Rough figures, taken from calculations and perturbed at random

formula; case; theory; remark; result
baddeleyite-type HfO2; interstitial H atom immediately neighbouring substitutional S on the O site; approximate HSE06; "S_O–H_i(+7) is lower with its parts further apart; S_O–H_i(+7) may not be converged; the host may rearrange around S_O(+6); S_O(+6) may not be converged; a level of S_O–H_i may be missing"; binding energy (positive if they attract) (S_O(+6) + H_i(+1) → S_O–H_i(+7)) -0.61 eV
α-Al2O3; La_Al-Zr_Al pair; approximate HSE06; -; pair binding energy (La_Al(+2) + Zr_Al(+1) → La_Al–Zr_Al(+3)) -0.39 eV